Output of a DFT surrogate (not first-principles results):

With ML-r2SCAN, we obtain for a-Al2O3 covered by crystalline Nb3HfC4 (remark: a learned potential made the glass) a unrelaxed work of separation of 1.3 J/m².
Calculations on Au3Pd on amorphous HfO2 with ML-r2SCAN (remark: a learned potential made the glass) yield a unrelaxed work of separation of 0.7 J/m².
With ML-r2SCAN, we obtain for crystalline WN on amorphous HfSiO4 (remark: a learned potential made the glass) a unrelaxed work of separation of 1.4 J/m².
With ML-r2SCAN, we obtain for a-HfO2 covered by La3Co (remark: a learned potential made the glass) a unrelaxed work of separation of 3.0 J/m².
With ML-r2SCAN, we obtain for V3Hf on amorphous Al2O3 (remark: a learned potential made the glass) a unrelaxed work of separation of 3.5 J/m².
With ML-r2SCAN, we obtain for a-SiO2 covered by crystalline CrTi (remark: a learned potential made the glass) a unrelaxed work of separation of 3.3 J/m².
With ML-r2SCAN, we obtain for a-ZrO2 covered by MoOs (remark: a learned potential made the glass) a unrelaxed work of separation of 3.0 J/m².
Calculations on a-SiO2 covered by crystalline Zr3Hf with ML-r2SCAN (remark: a learned potential made the glass) yield a unrelaxed work of separation of 3.3 J/m².
With ML-r2SCAN, we obtain for a-Al2O3 covered by Si (remark: a learned potential made the glass) a unrelaxed work of separation of 1.8 J/m².
Calculations on Zn3Ta on amorphous ZrO2 with ML-r2SCAN (remark: a learned potential made the glass) yield a unrelaxed work of separation of 1.2 J/m².
Calculations on a-ZrO2 covered by crystalline TiAlN2, with 4.5 O/nm² at the interface with ML-r2SCAN (remark: a learned potential made the glass) yield a unrelaxed work of separation of 5.5 J/m².
Calculations on a-SiO2 covered by ZrOs with ML-r2SCAN (remark: a learned potential made the glass) yield a unrelaxed work of separation of 2.4 J/m².
With ML-r2SCAN, we obtain for La on amorphous SiO2 (remark: a learned potential made the glass) a unrelaxed work of separation of 3.0 J/m².
With ML-r2SCAN, we obtain for crystalline SrZrC2 on amorphous Al2O3 (remark: a learned potential made the glass) a unrelaxed work of separation of 2.7 J/m².
With ML-r2SCAN, we obtain for a-HfO2 covered by La3Rh (remark: a learned potential made the glass) a unrelaxed work of separation of 3.0 J/m².
With ML-r2SCAN, we obtain for a-Al2O3 covered by crystalline Ta3HfC4 (remark: a learned potential made the glass) a unrelaxed work of separation of 1.4 J/m².